Formula & Space group & System & Functional & Migration energy barrier [eV] \\
\hline
K2FeP2O7 & P-421m & O migration by the interstitial mechanism, path: the easiest & ML-r²SCAN+U on a learned potential's paths & 0.73 \\
monoclinic InSc$_{3}$N$_{4}$ (indium scandium nitride) & Cm & In vacancy hopping, ion charge: 3, path: the easiest & ML-r²SCAN on a learned potential's paths & 1.42 \\
tetragonal Sr$_{2}$Cu$_{3}$O$_{2}$Se$_{2}$ & I4/mmm & interstitial O (O$_{i}$) diffusion, path: the easiest & ML-r²SCAN on a learned potential's paths & 0.63 \\
TaSi2 & Cmcm & Si migration by the interstitial mechanism, path: the easiest & ML-r²SCAN on a learned potential's paths & 0.66 \\
orthorhombic Ba$_{2}$PrGaSe$_{5}$ (barium praseodymium gallium selenide) & Cmc2$_{1}$ & interstitial Pr (Pr$_{i}$) diffusion, ion charge: 3, path: the easiest & ML-HSE06 on a learned potential's paths & 1.02 \\
Sr2NiSn2 & C2/m & Ni migration by the vacancy mechanism, path: the easiest & ML-r²SCAN on a learned potential's paths & 1.32 \\
tetragonal AgMg$_{2}$InSe$_{4}$ (silver magnesium indium selenide) & I$\bar{4}$2m & Mg vacancy hopping, ion charge: 2, path: the easiest & ML-r²SCAN+rVV10 on a learned potential's paths & 0.89 \\
orthorhombic BaCuLaS$_{3}$ (barium copper lanthanum sulfide) & Cmcm & interstitial Cu (Cu$_{i}$) diffusion, ion charge: 1, path: the easiest & ML-HSE06 on a learned potential's paths & 0.55 \\